Sc4NiRh (space group C2/c, monoclinic) / ML-r2SCAN meta-GGA / ωp 2.10 eV
tin nitride (Sn3N4) (space group Fd-3m, cubic), H_i / ML-r²SCAN with HSE06 band edges (remark: further charges may be stable) / (+/0) CTL above the VBM 1.60 eV